crystal & symmetry & system & functional & remark & result \\
\hline
Cmme Pb₂OClF(111)/P6₃/m Si₃N₄(10-10) heterojunction & - & - & ML-r²SCAN+rVV10 with HSE06 band edges & - & valence-band edge of Pb₂OClF above that of Si₃N₄ -0.37 eV \\
F-43m CdTe(110) on I4/mmm Bi2O2Se(101) & - & - & ML-r²SCAN+rVV10 & this method failed a lab check & work of separation 0.34 J m⁻² \\
amorphous Ge–Al–O–N (21.2 at.% Ge, 18 at.% Al, 43.8 at.% O and 17 at.% N) & - & - & ML-DFT-r2SCAN & a learned potential made the glass & predicted energy gap including band tails 2.90 eV \\
amorphous Y₁₇.₁Ta₁₆.₄O₆₆.₆ & - & - & ML-r²SCAN+rVV10 & a learned potential made the glass & ΔEf -3.48 eV/atom \\
amorphous Si–Sr–O–N (33.2 at.% Si, 3.7 at.% Sr, 49.2 at.% O and 13.9 at.% N) & - & - & ML-DFT-HSE06 & a learned potential made the glass & predicted energy gap including band tails 4.57 eV \\
O solute in Ag at 600 K & - & - & ML-DFT-r2SCAN & - & GB segregation free energy -0.36 eV \\
C₁₆H₂₄Br₂O₈ & #2 & Br interstitial & ML-DFT-HSE06 & further charges may be stable & E(0/+) - E_VBM 1.72 eV \\
Ba4AgAuSe6 & Cmcm & Ag on Ba's site & ML-r²SCAN with HSE06 band edges & further charges may be stable & E(-/0) - E_VBM 0.24 eV \\
CrFeAsRhO₆ & #2 & - & ML-r²SCAN+U and HSE06 & - & static εr 13.5 \\
amorphous SiSbSeS (atomic ratio Si:Sb:Se:S = 18:32:18:32) & - & - & ML-r²SCAN+D3 & a learned potential made the glass & predicted band gap excluding tail states 1.66 eV \\
MoRh₅Al₄ & #123 & - & ML-DFT-r2SCAN & - & G 125 GPa \\
C2/m Sr₂Ru₃O₁₀(100) on a Fm-3m Li₃Sb(111) substrate & - & - & ML-r²SCAN+rVV10 & this method failed a lab check & work of separation 2.36 J m⁻² \\